Surrogate-model predictions

We ran ML-estimated HSE06 hybrid DFT on the Ti–Ta complex (Ti_Ga–Ta_Ga) in monoclinic gallium sesquioxide and found that its E_b ((Ta_Ga–Ti_Ga)¹⁺ formed from Ta_Ga¹⁺ + Ti_Ga⁰, positive means attraction) is 0.14 eV.

We ran estimated HSE06 hybrid DFT on the Sc–Be complex (Sc_Ga–Be_Ga) in gallium monoarsenide (GaAs) and found that its E_b ((Be_Ga–Sc_Ga)¹⁻ formed from Be_Ga¹⁻ + Sc_Ga⁰, positive means attraction) is 0.03 eV.

We ran estimated HSE06 hybrid DFT on the F–C complex (Fᵢ–C_O) in rutile titanium(IV) oxide and found that its E_b ((C_O–Fᵢ)³⁻ formed from C_O²⁻ + Fᵢ¹⁻, positive means attraction) is -0.08 eV.

We ran surrogate HSE06 hybrid DFT on the F–B complex (F_O–B_Sn) in α-tin(II) oxide and found that its E_b ((B_Sn–F_O)⁰ formed from B_Sn¹⁻ + F_O¹⁺, positive means attraction) is 0.56 eV.

We ran ML-HSE06 hybrid DFT on the Nb–Fe complex (Nb_Hf–Fe_Hf) in monoclinic hafnium(IV) oxide (P2₁/c, monoclinic) and found that its E_b ((Fe_Hf–Nb_Hf)²⁻ formed from Fe_Hf²⁻ + Nb_Hf⁰, positive means attraction) is 0.15 eV.

We ran ML-HSE06 hybrid DFT on the Ta–Sc complex (Ta_Si–Sc_Si) in beta-trisilicon tetranitride and found that its E_b ((Sc_Si–Ta_Si)⁰ formed from Sc_Si¹⁻ + Ta_Si¹⁺, positive means attraction) is 0.73 eV.

When the P–C complex (P_N–C_N) in hexagonal boron nitride is calculated with ML-estimated HSE06 hybrid DFT, the E_b (E_F = E_v + E_g/2, positive means attraction) is 0.13 eV.

When the Na–S complex (Naᵢ–S_Si) in elemental silicon (Si) is calculated with estimated HSE06 hybrid DFT, the E_b (E_F = E_v + E_g/2, positive means attraction) is 0.35 eV.

We ran surrogate HSE06 hybrid DFT on the N–Cu complex (Nᵢ–Cuᵢ) in 4H-carborundum (P6₃mc, hexagonal) and found that its E_b ((Cuᵢ–Nᵢ)²⁺ formed from Cuᵢ¹⁺ + Nᵢ¹⁺, positive means attraction) is 0.25 eV.

When the Ta–As complex (Ta_Mo–As_S) in 2H-moly disulfide (P6₃/mmc, hexagonal) is calculated with estimated HSE06 hybrid DFT, the E_b ((As_S–Ta_Mo)⁰ formed from As_S⁰ + Ta_Mo¹⁻ + h⁺, positive means attraction) is 0.29 eV.

When the N–Ga complex (Nᵢ–Gaᵢ) in gallium mononitride (GaN) is calculated with ML-HSE06 hybrid DFT, the E_b (neutral defects, positive means attraction) is 3.03 eV.

When the Be–Ta complex (Beᵢ–Ta_Zr) in monoclinic zirconium(IV) oxide is calculated with ML-estimated HSE06 hybrid DFT, the E_b ((Ta_Zr–Beᵢ)⁰ formed from Ta_Zr⁰ + Beᵢ⁰, positive means attraction) is 0.3 eV.

When the K–Nb complex (Kᵢ–Nb_W) in 2H-tungsten(IV) selenide is calculated with ML-HSE06 hybrid DFT, the E_b ((Nb_W–Kᵢ)⁰ formed from Nb_W¹⁻ + Kᵢ¹⁺, positive means attraction) is 0.39 eV.

We ran ML-HSE06 hybrid DFT on the Cr–B complex (Crᵢ–B_Al) in aluminium nitride (AlN) and found that its E_b (p-type limit, E_F = E_v, positive means attraction) is 0.84 eV.

When the Ni–P complex (Niᵢ–P_Si) in zinc-blende Si₀.₅Ge₀.₅ (F4̄3m, cubic) (ordered mixed crystal) is calculated with ML-estimated HSE06 hybrid DFT, the E_b ((P_Si–Niᵢ)⁰ formed from P_Si¹⁺ + Niᵢ⁰ + e⁻, positive means attraction) is 0.1 eV.

When the H–vacancy complex (Hᵢ–V_Si) in alpha-quartz silicon(IV) oxide (P3₂21, trigonal) is calculated with ML-HSE06 hybrid DFT, the E_b (p-type limit, E_F = E_v, positive means attraction) is 1.47 eV.

When the Sn–Ga complex (Sn_Zn–Ga_Zn) in zinc monoxide (ZnO) is calculated with ML-estimated HSE06 hybrid DFT, the E_b ((Ga_Zn–Sn_Zn)³⁺ formed from Ga_Zn¹⁺ + Sn_Zn²⁺, positive means attraction) is -0.85 eV.

When the vacancy–Be complex (V_Al–Be_Al) in alpha-aluminum(III) oxide (R3̄c, rhombohedral) is calculated with ML-predicted HSE06 hybrid DFT, the E_b (neutral defects, positive means attraction) is 1.04 eV.

We ran estimated HSE06 hybrid DFT on the H–H complex (Hᵢ–Hᵢ) in magnesium monoxide (MgO) and found that its E_b (n-type limit, E_F = E_c, positive means attraction) is -0.18 eV.

When the N–Hf complex (N_P–Hf_Ga) in gallium monophosphide (GaP) is calculated with surrogate HSE06 hybrid DFT, the E_b ((Hf_Ga–N_P)¹⁻ formed from Hf_Ga¹⁺ + N_P⁰ + 2 e⁻, positive means attraction) is 0.58 eV.

We ran ML-predicted HSE06 hybrid DFT on the Be–B complex (Be_Ga–B_Ga) in gallium(III) antimonide (GaSb) and found that its E_b (n-type limit, E_F = E_c, positive means attraction) is -0.08 eV.

When the Re–Be complex (Re_Zr–Be_Zr) in monoclinic ordered Hf₀.₅Zr₀.₅O₂ (Pc, monoclinic) (ordered mixed crystal) is calculated with surrogate HSE06 hybrid DFT, the E_b ((Be_Zr–Re_Zr)²⁺ formed from Be_Zr¹⁻ + Re_Zr³⁺, positive means attraction) is 0.92 eV.

We ran estimated HSE06 hybrid DFT on the K–P complex (Kᵢ–P_C) in cubic diamond (carbon) and found that its E_b ((P_C–Kᵢ)²⁺ formed from P_C¹⁺ + Kᵢ¹⁺, positive means attraction) is -1.4 eV.

We ran estimated HSE06 hybrid DFT on Si on Ge's site next to interstitial C in diamond-cubic Ge (Fd-3m) and found that its E_b ((Si_Ge–Cᵢ)¹⁺ formed from Si_Ge⁰ + Cᵢ¹⁺, positive means attraction) is 0.39 eV.